Estimates for ideal, clean interfaces

We ran ML-predicted r²SCAN+rVV10 on Hf$_5$Te$_4$ (110) [I4/m] on FePt (001) [P4/mmm] and found that its work of separation (WoS) is 2.16 J/m2.
We ran ML-predicted r²SCAN+rVV10 on Sn (100) [I4$_1$/amd] on ZrTe (11$\bar{2}$0) [P$\bar{6}$m2] and found that its work of separation (WoS) is 1.25 J/m2.